A fitted model's guesses for materials that may not exist.

[ML-HSE06+SOC] InP/InxAl1−xAs (x = 0.75) interface, pseudomorphic on AlSb(001) (remark: this method failed a lab check): valence band discontinuity ΔEv (positive if higher in InP) = -0.2 eV
[ML-HSE06+SOC] AlxGa1−xSb (x = 0.875)/In0.5Al0.5As0.875Sb0.125 interface, pseudomorphic on InP(001) (remark: this method failed a lab check): valence band discontinuity ΔEv (positive if higher in Al0.875Ga0.125Sb) = 0.6 eV